According to ML-r2SCAN+rVV10, CsRb₅Mg₆F₁₈ (P4/mmm) has a cohesive energy of 4.7 eV/atom. At the ML-DFT-r2SCAN level, Y₂ScC₄ (P4/mbm) shows a Young's modulus of 184 GPa. According to ML-DFT-r2SCAN, Zn₂RuInC (P4/mmm) has a least unscreened plasma energy over polarisations of 4.4 eV. At the ML-r2SCAN+rVV10 shifted to the HSE06 gap level, Lu2HfSnS6 (C2/m) shows an onset of direct absorption at 1 per μm of 2.4 eV.